Surrogate-model predictions

crystal, space group, system, theory, migration barrier [eV]
SeZn, -, "interstitial S diffusion, charge state +2", ML-r²SCAN, 0.84
4H-CSi, -, "V_Si-mediated Ru_Si diffusion, charge state 0", ML-r²SCAN, 4.99
rutile O2Sn, -, "interstitial Mo diffusion, charge state +2", estimated r²SCAN, 1.43
Si, Fd-3m, "Zr migration by the interstitial mechanism, diamond-cubic, charge +1", surrogate r²SCAN, 2.3
bixbyite O3Sc2, -, "V_O-mediated As_O diffusion, charge state +1", ML-estimated r²SCAN, 2.31
Y3Al5O12, Ia-3d, "Nb migration by the interstitial mechanism, garnet, charge +2", ML-predicted HSE06, 1.19
LiTaO3, R3c, "Sn migration by the interstitial mechanism, rhombohedral, charge +4", ML-r²SCAN, 2.98
SiO2, P3221, "Cu migration by the interstitial mechanism, α-quartz, charge +2", estimated HSE06, 0.12
C54 Si2Ti, -, V_Si-mediated N_Si diffusion, surrogate r²SCAN, 1.1
MgO, -, "interstitial Ti diffusion, charge state +3", ML-estimated r²SCAN, 1.82
SnO, P4/nmm, "W migration by the interstitial mechanism, tetragonal, charge +4", ML-r²SCAN, 1.15
TeZn, -, "interstitial S diffusion, charge state 0", ML-estimated r²SCAN, 0.67
β-Ga2O3, -, "interstitial Y diffusion, charge state +3", estimated r²SCAN, 1.2
hcp Co, -, V_Co-mediated Cr_Co diffusion, estimated r²SCAN, 0.77
rutile GeO2, -, "interstitial Se diffusion, charge state +1", surrogate HSE06, 0.7
monoclinic HfO2, -, "interstitial Mn diffusion, charge state +1", ML-estimated HSE06, 3.03
GaSb, -, "V_Ga-mediated Mn_Ga diffusion, charge state +2", estimated r²SCAN, 1.58
tetragonal O2Zr, -, "V_Zr-mediated Sr_Zr diffusion, charge state -6", estimated r²SCAN, 3.16
ordered zinc-blende In0.5Ga0.5As, -, "interstitial Co diffusion, charge state +3", ML-predicted HSE06, 0.86
fluorite-type CaF2, -, "interstitial Sn diffusion, charge state 0", estimated HSE06, 0.84
fluorite-type CoSi2, -, V_Si-mediated W_Si diffusion, ML-estimated r²SCAN, 2.48
corundum Al2O3, -, "V_O-mediated P_O diffusion, charge state +1", ML-estimated r²SCAN, 2.76
InP, F-43m, "Al migration by the interstitial mechanism, zinc-blende, charge +3", ML-predicted r²SCAN, 1.46
GaN, -, "V_Ga-mediated Cu_Ga diffusion, charge state -4", surrogate HSE06, 2.09
AlAs, -, "interstitial Au diffusion, charge state +1", surrogate r²SCAN, 0.44
Pt, -, V_Pt-mediated Be_Pt diffusion, surrogate r²SCAN, 0.8
Si3N4, P63/m, "Fe migration by the interstitial mechanism, β-phase, charge +2", estimated r²SCAN, 0.26
orthorhombic N2OSi2, -, "V_N-mediated Se_N diffusion, charge state +2", ML-predicted HSE06, 4.66
TaN, P-6m2, "Mo migration by the vacancy mechanism, WC-type, on N's site, paired with a vacancy of N", surrogate r²SCAN, 4.84
cuprite Cu2O, -, "interstitial K diffusion, charge state +1", surrogate HSE06, 0.22
ZnS, F-43m, "Ge migration by the interstitial mechanism, zinc-blende, charge +4", surrogate r²SCAN, 1.77
SiGe, F-43m, "Ni migration by the interstitial mechanism, ordered zinc-blende, charge 0", ML-predicted HSE06, 0.5